## BaHfCuAs3 (R-3m)
ML-r2SCAN meta-GGA results
imaginary part of the interband dielectric function at 2 eV: 11.9

## Ca2Pd6SnB (R-3m)
ML-r2SCAN meta-GGA results
imaginary part of the interband dielectric function at 2 eV: 16.6

## Th4Mg5Zr6Sc5As20 (Imma)
ML-r2SCAN meta-GGA results
imaginary part of the interband dielectric function at 2 eV: 12.0

## Nb4HS8 (P3m1)
ML-r2SCAN meta-GGA results
imaginary part of the interband dielectric function at 2 eV: 4.21

## La4AsTe3 (I4/mmm)
ML-r2SCAN meta-GGA results
imaginary part of the interband dielectric function at 2 eV: 2.37

## YZn6Ag2 (P4/mmm)
ML-r2SCAN meta-GGA results
imaginary part of the interband dielectric function at 2 eV: 18.0

## YHfPd2 (P4/mmm)
ML-r2SCAN meta-GGA results
imaginary part of the interband dielectric function at 2 eV: 9.8

## Zr6PtZn (Pm-3)
ML-r2SCAN meta-GGA results
imaginary part of the interband dielectric function at 2 eV: 25.7